## Ba₃TeO₆ (barium orthotellurate) (space group I4₁/a, no. 88)
ML-r2SCAN+rVV10 results
remark: without LO-TO splitting
maximum zone-center phonon frequency (no LO-TO splitting): 713 cm-1

## PdAl₂ (space group Fddd, no. 70)
ML-r²SCAN results
remark: without LO-TO splitting
maximum zone-center phonon frequency (no LO-TO splitting): 358 cm-1

## Ba₂Hf₇O₁₆ (space group R3̄, no. 148)
ML-HSE results
remark: without LO-TO splitting
maximum zone-center phonon frequency (no LO-TO splitting): 792 cm-1

## Ni₃BiO₇ (space group Cmcm, no. 63)
ML-r²SCAN results
remark: without LO-TO splitting
maximum zone-center phonon frequency (no LO-TO splitting): 678 cm-1

## GdB₃O₆ (gadolinium metaborate) (space group C2/c, no. 15)
ML-r²SCAN results
remark: without LO-TO splitting
maximum zone-center phonon frequency (no LO-TO splitting): 1463 cm-1

## ordered ZnBeSe₀.₅S₁.₅ (space group Pmn2₁, no. 31)
ML-r²SCAN results
remark: without LO-TO splitting
maximum zone-center phonon frequency (no LO-TO splitting): 574 cm-1

## CrTaO₄ (chromium tantalate) (space group Cmcm, no. 63)
ML-r²SCAN results
remark: without LO-TO splitting
maximum zone-center phonon frequency (no LO-TO splitting): 881 cm-1

## CuNb₂O₆ (copper niobate) (space group Pm, no. 6)
ML-r2SCAN+U results
remark: without LO-TO splitting
maximum zone-center phonon frequency (no LO-TO splitting): 889 cm-1